Machine-learning estimates, not calculations

ML-r2SCAN+rVV10 predicts that cubic LuRh2 (111) on top of cubic InAs (100) (remark: this method failed a lab check: work of separation) has a work of separation per unit area of 2.57 J m⁻².
ML-r2SCAN+rVV10 gives the Al-terminated γ-LiAlO2-structured LiAlO2 (101)/Sb (0001) interface (remark: this method failed a lab check: a work of adhesion's change between two substrates) an interface separation energy of 0.37 J m⁻².
ML-r2SCAN+rVV10 predicts that tetragonal ZrH2 (101) on top of rock-salt MgO (100) (remark: this method failed a lab check: work of separation) has a work of separation per unit area of 0.98 J m⁻².
ML-r2SCAN+rVV10 predicts that Fm-3m NbN(100) on Fd-3m Si(100) (remark: this method failed a lab check: work of separation) has a work of separation per unit area of 1.73 J m⁻².
ML-r2SCAN+rVV10 gives hexagonal La (0001) on top of monoclinic ZrTe3 (001) a work of separation per unit area of 2 J m⁻².
ML-r2SCAN+rVV10 gives cubic Cs2GeF6 (110) on top of rhombohedral KSmS2 (10-14) a work of separation per unit area of 0.38 J m⁻².
ML-r2SCAN+rVV10 predicts that Fm-3m NiSi2(110) on P63/mmc CuS(0001) has a work of separation per unit area of 1.54 J m⁻².
ML-r2SCAN+rVV10 predicts that L12 Ni3Si (110) on top of body-centered tetragonal In (001) has a work of separation per unit area of 3.13 J m⁻².